Estimates, from a fitted model

Columns: ML-estimated bulk modulus [GPa]; ML-estimated Debye temperature [kelvin]; ML-estimated volume per atom [Å³ per atom]; ML-estimated highest phonon frequency [cm⁻¹]
CsO3 = 15.9 152 21.4 1188
Ba3N0.98F0.01O0.04 = 12.8 97.9 44.7 268
scandium nickel carbide ScNi3C = 170 345 11.44 636
cerium silicide CeSi12 = 95 496 18.45 489
Na0.94Ag0.06CdZn2F7 = 77 343 12.49 552
strontium arsenide SrAs = 45.8 252 30.7 226
Cu0.99Au0.01 intermetallic = 141 339 11.82 253
NaB(SiO3)2 = 83 661 11.03 1313